Machine-learning estimates, not calculations

Task: estimate the estimated HSE06 result for As on Hf's site next to Sc on Hf's site in monoclinic HfO2.
Answer: complex binding energy with E_F at mid-gap 0.37 eV